Crystal; Space group; Functional; Result
CaPt4Zn8; I4/mmm; ML-r²SCAN; −ε′/ε″ (633 nm) 1.28
BaMnCu3O3; P63/mmc; ML-r²SCAN; bulk modulus under hydrostatic loading 80 GPa
orthorhombic Na3PaO4; Fmmm, no. 69; ML-r²SCAN + SOC; valence-band spin-splitting strength α_v 0.0000 eV Å
monoclinic Ba4YCo3O12; C2/m, no. 12; ML-r²SCAN; bulk modulus under hydrostatic loading 114 GPa